These calculated values have been blurred a little, so none is exact

Compound, Case, Method, Remark, Result
monoclinic gallium(III) oxide, Ga vacancy paired with Al substituting for Ga (V_{Ga}–Al_{Ga}), approximate DFT-HSE06, Al_Ga–v_Ga(+1) can rearrange into a lower defect; Al_Ga–v_Ga can rearrange into a lower defect, trap depth E_c − E_t (0/+) 3.66 eV
4H-silicon carbide, Si vacancy paired with N substituting for C (V_{Si}–N_{C}), approximate DFT-HSE06, N_C–v_Si can rearrange into a lower defect, trap depth E_c − E_t (2−/−) 0.3 eV
diamond cubic silicon, Bi–vacancy pair (V_{Si}–Bi_{Si}), approximate DFT-HSE06, at or just beyond a band edge in HSE06, trap depth E_c − E_t (+/2+) 1.21 eV